Estimated by a model fitted to DFT

At the estimated r2SCAN+rVV10 level, the cubic Mo3Si(111)/tetragonal Ti5Si4(100) interface shows an ideal work of separation of 4.52 J/m2. According to estimated r2SCAN+rVV10, P-62m SrP(10-10) on Fm-3m Li2Se(110) has an ideal work of separation of 0.87 J/m2.